Output of a DFT surrogate for known or invented materials:

* HgBa7Te8 [F-43m], Ba migration by the interstitial mechanism, charge: 2, path: the easiest: ML-HSE06 on a learned potential's paths activation barrier for hopping 0.92 eV
* Be7GeN6 [P42/nnm], (113) surface: ML-r2SCAN E_vac − E_VBM 4.95 eV
* amorphous Nb0.9N0.1O2.5 on GaN: ML-r²SCAN with hybrid band edges (remark: a learned potential made the glass; this method failed a lab check) electron barrier from the semiconductor into the insulator 0.75 eV
* Sc3RuC4 in contact with CdZnTe2(001): ML-r²SCAN with HSE06 band edges (remark: this method failed a lab check) Schottky barrier to the conduction band 0.39 eV
* InTeO4 [P-1]: ML-r²SCAN+U high-frequency dielectric constant 4.67
* SnAl4O7 [Pmn21], In_Sn: ML-DD-RSH-CAM (remark: further charges may be stable) ε(0/−1) − E_v 3.29 eV
* amorphous germanium-antimony-tellurium-selenium (13 at.% Ge, 23 at.% Sb, 28 at.% Te and 36 at.% Se): ML-r²SCAN+rVV10 (remark: a learned potential made the glass) mass density 5.17 g cm⁻³
* C6H6ReNaO3Si [P21/c]: ML-HSE06 predicted band gap E_g 4.39 eV
* V16CoSr15O48 [R3]: ML-r²SCAN+U elastic shear modulus 92 GPa
* AlN(11-20) [P63mc]/CaS(100) [Fm-3m] heterointerface: ML-r²SCAN+rVV10 with HSE06 band edges hole barrier from the film into the substrate -0.62 eV
* K3PO4 (tripotassium phosphate) [P213]: ML-HSE06 predicted band gap E_g 5.78 eV
* amorphous Si30.6Ta5.4O42.9N21.1: an ML model of a learned potential mass density 3.45 g cm⁻³